Formula	Space group	Method	Remark	Estimated band gap [eV]
NiHf$_{15}$O$_{32}$	P1	ML-HSE06	-	2.26
K$_5$SnO$_4$(OH)	C2/m	ML-HSE06	-	3.97
CdAl$_2$SiAs$_4$	I$\bar{4}$2m	ML-HSE06	-	2.04
MoSeO6	P21	ML-HSE06	-	3.47
Eu$_2$Al$_5$O$_9$(OH)·H$_2$O	P1	ML-HSE06	-	2.63
AgGa$_5$O$_8$	F$\bar{4}$3m	ML-HSE06	-	1.69
HgTh$_5$Se$_4$	I4/m	ML-HSE06	-	0.00
Ba3Al3Si6SnPt3	P4mm	ML-HSE06	-	0.00
Sr$_2$GeBrClO$_8$	P2$_1$/c	ML-HSE06	-	4.75
KAgGeF$_6$	P$\bar{3}$1c	ML-HSE06	-	4.85
Ba2PrInSe5	Cmc21	ML-HSE06	4f levels left out	1.94
CuIrRhO$_4$	Fd$\bar{3}$m	ML-GW (G0W0 from HSE06)	-	0.97
lead fluoride sulfate	Fmm2	ML-HSE06	-	5.19
Be$_2$Si$_2$SO$_8$	P2$_1$/c	ML-HSE06	-	6.91
Pr$_2$TaSbO$_8$	I$\bar{4}$m2	ML-HSE06	4f levels left out	5.10
C10H10F6OMg	P-1	ML-HSE06	-	5.17